However they are worded, all statements below give machine-learned estimates of the named method's results, not calculations or measurements. Some random noise has been added.

The table lists the surrogate r2SCAN+rVV10 separation energy per unit area (after relaxation, impurity kept on the side that minimizes the energy) for Sn(100) on W-ended W2B(001) (CuAl2 structure) with Cl impurities at 1.4e15 cm⁻² between them (remark: this method has passed no lab check, and failed one on pairs that react) as about 0.7 J/m².
Surrogate r2SCAN predicts the relaxed work of separation (cost per unit area of detaching the film, with the impurity on the more favourable face) for corundum-type Al2O3(0001) coated with Pt(111), with 5.1 atoms/nm² of B at the boundary (remark: not checked against measurements) to be 2.23 J/m2.
Question: For a single Zn atom replacing Si at the plane of contact between Ir2Si (Co2Si type) and Si(111) (remark: an idealized interface), what is the segregation energy (final minus initial energy as the dopant leaves the semiconductor interior for the best interface site) in surrogate r2SCAN? Answer: about -0.9 eV.
For the segregation energy for an interstitial O atom at the interface of Si(001) with an overlayer of LaPd3 (remark: an idealized interface), the surrogate r2SCAN value is -1.3 eV.
The predicted relaxed separation energy per unit area for a film of Al(001) on Ga2O3(010) (β-gallia structure) with 5.8 atoms of F per square nanometre at the interface (remark: this method failed a lab check: a work of adhesion's change between two substrates), using surrogate r2SCAN+rVV10, is 2.37 J/m2.
For a complex of an extra Sc atom between lattice sites and the Fe interstitial at nearest-neighbour separation in zinc-blende BAs, we find the surrogate HSE06 pair binding energy (neutral charge states, negative if unbound) to be 1.33 eV.
